Estimated by a model fitted to DFT

Q: What does ML-estimated DFT-HSE06 give for a C dopant on an O site complexed with a Ge dopant on a Zn site in ZnO (zinc oxide)?
A: The association energy for C(O)^× + Ge(Zn)^•• → (C(O)–Ge(Zn))^•• (> 0 is attractive) is 0.78 eV.

Task: estimate the ML-predicted DFT-HSE06 result for a Sr dopant on a W site complexed with a Cr interstitial defect in 2H-tungsten disulfide.
Answer: association energy for Sr(W)′′ + Cr(i)^•• → (Sr(W)–Cr(i))^× (> 0 is attractive) 2.14 eV

Task: estimate the ML-DFT-HSE06 result for a Hf dopant on a Ga site complexed with a missing Ga atom in GaN (gallium nitride).
Answer: association energy for Hf(Ga)^• + V(Ga)′′ → (Hf(Ga)–V(Ga))′ (> 0 is attractive) 1.49 eV

Q: What does ML-estimated DFT-HSE06 give for a Ca dopant on an Al site complexed with a Cd dopant on an Al site in AlN (aluminum nitride)?
A: The association energy for Ca(Al)^× + Cd(Al)^× → (Ca(Al)–Cd(Al))^× (> 0 is attractive) is 0.29 eV.